Properties predicted by machine learning (not calculations):

| Formula | Space group | Case | Functional | Result |
|---|---|---|---|---|
| BaAgSb (101̄2) (P6₃/mmc)/KErS₂ (101̄4) (R3̄m), lattice match 2 | - | - | ML-r²SCAN+rVV10 | shortest distance across 2.7 Å |
| Li₃PO₄ | Pmn2₁ | at 300 kelvin | ML-r2SCAN | median speed (heat carriers) 4.0 km/s |
| Al₂PbTe₄ | R3̄m | - | ML-r²SCAN+rVV10 and r²SCAN | hole Frohlich coupling 1.1 |
| Cr₂V₇MnO₁₆ | Pc | - | ML-r²SCAN+U | elastic constant (C66) 93 GPa |